Learned estimates of DFT results for known or invented materials (not simulated directly):

Q: What does ML-RPBE give for the (112) intermetallic MnNi₆Ir surface (P4/mmm)?
A: The adsorption energy of H by RPBE is -0.51 eV.

Q: What does ML-r2SCAN give for the (001) face of barium nickel oxide Ba₄Ni₃O₁₀ (I4/mmm)?
A: The adsorption energy of N by r2SCAN is 1.68 eV.